orthorhombic Y₁₆Zr₂Co₁₃ [No. 71]
functional: ML-DFT-r2SCAN
product of bulk resistivity and mean free path (ρ_0λ) along the optimal axis: 30.2 ×10⁻¹⁶ Ω m²

NiNbO3 [Pnma]
functional: ML-DFT-r2SCAN
product of bulk resistivity and mean free path (ρ_0λ) along the optimal axis: 26.5 ×10⁻¹⁶ Ω m²

trigonal Pd₂SiTe₃ [No. 164]
functional: ML-r2SCAN+rVV10
product of bulk resistivity and mean free path (ρ_0λ) along the optimal axis: 15.9 ×10⁻¹⁶ Ω m²

monoclinic Ba₆GaAgRh [No. 14]
functional: ML-DFT-r2SCAN
product of bulk resistivity and mean free path (ρ_0λ) along the optimal axis: 49.4 ×10⁻¹⁶ Ω m²

Nb4Co5Ga [Pmmm]
functional: ML-DFT-r2SCAN
product of bulk resistivity and mean free path (ρ_0λ) along the optimal axis: 12.6 ×10⁻¹⁶ Ω m²

rhombohedral BSn₂Se₃S [No. 166]
functional: ML-r2SCAN+rVV10
product of bulk resistivity and mean free path (ρ_0λ) along the optimal axis: 29.5 ×10⁻¹⁶ Ω m²

tetragonal Mo₃Rh [No. 86]
functional: ML-DFT-r2SCAN
product of bulk resistivity and mean free path (ρ_0λ) along the optimal axis: 11.3 ×10⁻¹⁶ Ω m²

monoclinic Mg₃Pt₄Ga₇ [No. 12]
functional: ML-DFT-r2SCAN
product of bulk resistivity and mean free path (ρ_0λ) along the optimal axis: 11.2 ×10⁻¹⁶ Ω m²

monoclinic Ca₆TbNi₇Sn₁₄Au [No. 9]
functional: ML-DFT-r2SCAN
product of bulk resistivity and mean free path (ρ_0λ) along the optimal axis: 16.2 ×10⁻¹⁶ Ω m²

monoclinic Ca₂Ir₆AlAg [No. 12]
functional: ML-DFT-r2SCAN
product of bulk resistivity and mean free path (ρ_0λ) along the optimal axis: 15.6 ×10⁻¹⁶ Ω m²

Cu2NiPSe4 [I-4]
functional: ML-DFT-r2SCAN
product of bulk resistivity and mean free path (ρ_0λ) along the optimal axis: 77 ×10⁻¹⁶ Ω m²

hexagonal La₂PdSi₃ [No. 191]
functional: ML-DFT-r2SCAN
product of bulk resistivity and mean free path (ρ_0λ) along the optimal axis: 21.8 ×10⁻¹⁶ Ω m²